ML-DFT-r2SCAN gives Zr8Sc4ZnSn3C4 (No. 59) an estimated energy gap of 0.00 eV.

ML-DFT-r2SCAN gives TiHfSe (No. 129) a formation energy from the elements of -0.94 eV atom⁻¹.

ML-DFT-r2SCAN predicts that a W3Rh gate electrode on a-HfO2 (remark: a learned potential made the glass; this method failed a lab check) has an effective work function (EWF) of 4.03 eV.

ML-r2SCAN+rVV10 gives C10H12Cl2OSe2 (I-4) a formation energy from the elements of -0.12 eV atom⁻¹.